Estimated by a model fitted to DFT

Task: estimate the ML-predicted HSE06 result for the 1NN complex of C at an interstitial site with Al at a site normally held by Ti in rutile TiO2 (P42/mnm).
Answer: binding energy (Fermi level at mid-gap) 0.74 eV